ML estimates for known or invented materials (not simulated directly):

Ba3Zn2Ga6Ag2Rh4 [Immm] | ML-r2SCAN meta-GGA | estimated band-gap energy: 0.00 eV
Ge0.78125Si0.21875/Ge0.5625Si0.4375 on Si0.75Ge0.25(001) | ML-HSE06 with spin–orbit coupling (remark: this method failed a lab check) | valence band offset Ev(Si0.21875Ge0.78125) − Ev(Si0.4375Ge0.5625): 0.23 eV
Rb2H4TeO6 (11-2) surface [#15], from the bulk band edges | ML-r2SCAN+rVV10 | ionization potential (IP): 6.08 eV
Sc4Zn3O9 (100) surface [#2], from the bulk band edges | ML-r2SCAN meta-GGA | ionization potential (IP): 6.17 eV
S2O5F2 [P-421c] | ML-r2SCAN meta-GGA | high-frequency dielectric constant ε∞ (r2SCAN): 2.10
Zr2Cu contact to Ga2AsP(001) | ML-r2SCAN meta-GGA | interfacial energy per unit area (γ_int): -1.09 J/m²
TiAl(101)/K-terminated KMgF3(001) interface | ML-r2SCAN+rVV10 (remark: this method failed a lab check) | W_sep: 0.36 J/m²
NaBiTe2 [C2/c] | ML-r2SCAN meta-GGA | total (electronic + ionic) dielectric constant: 58.9
WSSe monolayer (S side down)/PtTe2 interface | ML-r2SCAN+rVV10 with HSE06 band edges (remark: this method failed a lab check) | n-SBH: 0.44 eV
a-HfWLaTaOx (Hf:W:La:Ta = 74:16:7:3) | ML-r2SCAN+rVV10 (remark: a learned potential made the glass) | energy of formation: -3.40 eV per atom
Nb2DyO6 (001) surface [#136] | ML-r2SCAN meta-GGA | work function Φ: 3.11 eV
a-ZnAlZrOx (Zn:Al:Zr = 74:17:9) | ML-r2SCAN+rVV10 (remark: a learned potential made the glass) | energy of formation: -2.11 eV per atom
crystalline Ta3YN4/a-ZrO2 interface, with 7 O/nm² at the interface | ML-r2SCAN meta-GGA (remark: a learned potential made the glass; this method failed a lab check) | effective work function: 4.16 eV
Ga3Cr2V3 [#44] | ML-r2SCAN meta-GGA | estimated band-gap energy: 0.00 eV
SnMgHo [#139] | ML-r2SCAN meta-GGA (remark: 4f levels left out) | estimated band-gap energy: 0.00 eV
Cs5Tl3Se7 [C2/m] | ML-r2SCAN+rVV10 | formation energy from the elements: -0.95 eV per atom
amorphous Ca49Si33Fe18 oxide | ML-r2SCAN+rVV10 (remark: a learned potential made the glass) | Young's modulus: 73 GPa
Hf4Zn4Cd2Ba7O21 (100) surface [#12], from the bulk band edges | ML-r2SCAN meta-GGA | ionization potential (IP): 4.82 eV
a-Ge–As–Se (39 at.% Ge, 18 at.% As and 43 at.% Se) | ML-r2SCAN+rVV10 (remark: a learned potential made the glass) | mass density: 4.69 g cm⁻³
MnSiAu2 [#59] | ML-r2SCAN meta-GGA | intraband plasma frequency: 4.55 eV
Pb0.5Sr0.5HfO3/BiSc0.75Ga0.25O3 on BaHf0.75Ge0.25O3(001) | an ML model of a dielectric-dependent hybrid with spin–orbit coupling (remark: this method failed a lab check) | valence band offset Ev(Sr0.5Pb0.5HfO3) − Ev(BiGa0.25Sc0.75O3): 0.02 eV
SiGe(110) grown on RhSe2(110) (Pa-3) | ML-r2SCAN+rVV10 with HSE06 band edges | valence band offset Ev(SiGe) − Ev(RhSe2): 0.56 eV
β-Al0.75Ga1.25O3/β-Al0.25In0.25Ga1.5O3 on β-Al0.5In0.25Ga1.25O3(010) | an ML model of a dielectric-dependent hybrid with spin–orbit coupling (remark: this method failed a lab check) | valence band offset Ev(β-Al0.75Ga1.25O3) − Ev(β-Al0.25In0.25Ga1.5O3): 0.01 eV
ZnTe(110)/ZnP2(001) | ML-r2SCAN+rVV10 (remark: this method failed a lab check) | W_sep: 0.40 J/m²
PbBi2Nb2O9 [Cmc21] | ML-r2SCAN meta-GGA | me*: 1.19 m_0
Y3Eu2Na9RbI23 [#44] | ML-HSE06 hybrid DFT | estimated band-gap energy: 2.88 eV
TaTiSe4 [#51] | ML-HSE06 hybrid DFT | estimated band-gap energy: 0.00 eV
GaInCu2Se4 [#121], vacancy on the gallium sublattice (VGa), under the most favorable growth conditions for the defect | ML-r2SCAN+rVV10 with HSE06 band edges (remark: further charges may be stable) | midgap formation energy: 1.92 eV
NbO contact to InGaP2(001) | ML-r2SCAN with HSE06 band edges (remark: this method failed a lab check) | n-SBH: 0.87 eV
YNi5 contact to 4H-SiC(0001) | ML-r2SCAN with HSE06 band edges (remark: this method failed a lab check) | n-SBH: 1.45 eV
amorphous Hf59Al27La14 oxynitride with 22% N | ML-r2SCAN with HSE06's shift (remark: a learned potential made the glass; this method failed a lab check) | estimated optical gap E_opt from Tauc extrapolation: 4.05 eV
SrTi4Si6Mo2Au3 (001) surface [#99] | ML-r2SCAN meta-GGA | surface energy σ: 0.92 J/m²